We used a machine-learned model to estimate what the named method would give for every value below; these are not calculations or measurements. Some random noise has been added.

For the dopant segregation energy (positive if the dopant prefers the semiconductor interior to every interface site) of substitutional Sn on the Si site at the interface between NiSi (MnP type) and SiGe(001) (remark: an idealized interface), ML-r²SCAN yields -0.8 eV.
This section concerns the Zr_i defect sitting between the Nb film and the Ge(001) surface (remark: an idealized interface), whose bulk-to-interface segregation energy in ML-r²SCAN is about -3.11 eV.
Our ML-r²SCAN estimate of the dopant segregation energy for Nb at an interstitial site placed at the ZrSi2-on-Si(110) interface (remark: an idealized interface) is -2.2 eV.
ML-r²SCAN | As at a site normally held by Si sitting between the RhGe (MnP type) film and the Si(001) surface (remark: an idealized interface) | segregation energy (negative when the best interface site is more stable than a site inside the semiconductor) | about -0.8 eV
Using ML-r²SCAN, we find that the solute segregation energy (energy with the dopant at its preferred interface site less that with it in the semiconductor) for a single Ga atom replacing Si in the interfacial region of Sc/SiGe(001) (remark: an idealized interface) is about -0.7 eV.
ML-r²SCAN puts the segregation energy (final minus initial energy as the dopant leaves the semiconductor interior for the best interface site) for an interface between YSb and Si(001) containing substitutional Sb (remark: an idealized interface) at about -1.89 eV.
As for an interstitial Cr atom at the boundary between Si(111) and a film of Ti3Ga (relaxed from COD 1523233) (remark: an idealized interface), the segregation energy per dopant atom with ML-r²SCAN comes out at -2.1 eV.
The ML-r²SCAN data give the segregation energy (minimum dopant energy over interface sites minus its energy within the semiconductor) for Mg occupying one Si site placed at the HfGe-on-Si(110) interface (remark: an idealized interface) as -3.7 eV.
Property: segregation energy (best interface site versus semiconductor bulk, negative values favour pile-up); system: an extra Ti atom between lattice sites at an interface site in the Co/Ge(110) stack (remark: an idealized interface); ML-r²SCAN value: -3.3 eV.
In the ML-r²SCAN description of an extra O atom between lattice sites at the junction of Y0.8Sr0.2O1.4 and Si(001) (remark: an idealized interface; a learned potential made the glass), the energy of segregation (dopant at the optimal interface site minus dopant in the semiconductor) is about -1.03 eV.
For an extra N atom between lattice sites at the boundary between Si(110) and a film of VN (remark: an idealized interface), the segregation energy (final minus initial energy as the dopant leaves the semiconductor interior for the best interface site) at the ML-r²SCAN level of theory is -1.5 eV.
Using ML-r²SCAN, we find that the energy of segregation (dopant at the optimal interface site minus dopant in the semiconductor) for interstitial S at the plane of contact between Nb3Pt and Si(001) (remark: an idealized interface) is -2.6 eV.
ML-r²SCAN | the Te-on-Si substitution at the interface of Hf3Si2 on Si(111) (remark: an idealized interface) | segregation energy (best interface site versus semiconductor bulk, negative values favour pile-up) | about -2.1 eV
For Ta2Si on Si(001) with one S atom in an interstitial position at the interface (remark: an idealized interface), the segregation energy (negative when the best interface site is more stable than a site inside the semiconductor) expected from ML-r²SCAN is about -3.43 eV.
When an interface between Pt3Sn (relaxed from COD 1523555) and Ge(001) containing Bi substituting for Ge (remark: an idealized interface) is treated with ML-r²SCAN, the interfacial segregation energy (energy at the preferred interface site, taking the semiconductor interior as zero) is -1.3 eV.
Our ML-r²SCAN estimate of the segregation energy (best interface site versus semiconductor bulk, negative values favour pile-up) for As at a site normally held by Si at the SiGe(110) face beneath a layer of ScSi (remark: an idealized interface) is -1.7 eV.
